Calculated results with some random noise added

## monoclinic zirconia, H–Nb defect pair (H(i)–Nb(Zr))
approximate HSE06 hybrid DFT results
binding energy Eb (Nb(Zr) (q = 0) + H(i) (q = -1) -> (Nb(Zr)-H(i)) (q = -1), positive means attraction): 0.12 eV

## gallium nitride, N–B defect pair (N(i)–B(Ga))
approximate HSE06 hybrid DFT results
binding energy Eb (B(Ga) (q = +1) + N(i) (q = +2) -> (B(Ga)-N(i)) (q = +3), positive means attraction): 1.83 eV

## polar orthorhombic hafnium oxide in Pca21, orthorhombic, Si–Al defect pair (SiHf–AlHf)
approximate HSE06 hybrid DFT results
binding energy Eb (Al(Hf) (q = 0) + Si(Hf) (q = 0) -> (Al(Hf)-Si(Hf)) (q = 0), positive means attraction): 1.21 eV